Properties predicted by machine learning:

## Y2Al3AgGe4 in P-4m2
ML-DFT (r2SCAN) results
plasma frequency ωp: 4.44 eV

## Sr6Ca6Zn8Bi3Ru3Au16 in C2/m
ML-DFT (r2SCAN) results
plasma frequency ωp: 2.66 eV

## Hf4Mn3Zn2Rh3 in C2/m
ML-DFT (r2SCAN) results
plasma frequency ωp: 2.16 eV

## Zn3Cu3Ge2Rh8 in I4/mmm
ML-DFT (r2SCAN) results
plasma frequency ωp: 5.13 eV

## Sb8Er in I4/mmm
ML-DFT (r2SCAN) results
plasma frequency ωp: 6.11 eV

## Ba2La11Ru21 in P2
ML-DFT (r2SCAN) results
plasma frequency ωp: 1.68 eV

## Y2Sc2C3 in C2/m
ML-DFT (r2SCAN) results
plasma frequency ωp: 0.93 eV

## NbPd6Te in P4/mmm
ML-DFT (r2SCAN) results
plasma frequency ωp: 3.50 eV

## Sc18Ru10Rh5W3 in R-3m
ML-DFT (r2SCAN) results
plasma frequency ωp: 4.11 eV

## Ba16YMg8Cu7Pt16 in P-4m2
ML-DFT (r2SCAN) results
plasma frequency ωp: 2.20 eV

## RuCr2Al3 in Cmmm
ML-DFT (r2SCAN) results
plasma frequency ωp: 2.80 eV

## SrLa4AgTe7 in P-6m2
ML-r²SCAN+rVV10 results
plasma frequency ωp: 1.60 eV